Estimates, from a fitted model

Table. ML-estimated highest optical phonon frequency [cm⁻¹].
Rb2Dy2Ti3S10 is 425
CsAsBr6 is 257
ordered CsKCl3 is 251
YBaGe is 187
YNb4S8 is 424
F3I (#36) is 607
Mg2Se3O8 is 858
CaLa2SnO6 is 653
Gd3SiIO6 (#62) is 966
Cs6Zr3PdNi2F24 is 607
TcFe3O8 is 873
SrMg(CO3)2 is 1472
Pr4EuAl3O12 is 739
Cs3P is 168
Zr0.9Co0.1O1.9091 is 764
Y0.95Tb0.05B5.9 is 1300
CaSi2(GaO4)2 is 1041
Ba3.7Lu0.3Bi3 is 131
K2RbBO3 is 1179
GaNi3Te2 is 272
Na2Cu4O3 is 625
Si2Ni3Te6 is 443
Mg0.994Cr3.86Eu0.003O2.141 is 530
Er3FeB2O9 is 1145
CsBa2Ga2Si2H3 is 1135
Ta6Zn11As2O31 is 939
LiB6 is 1150
La2CuPdO6 is 622
Co3Sn3IF21 is 610
Li1.16Ge3Co1.84O8 is 875
LiN6 is 2308
Li6MoN4 is 882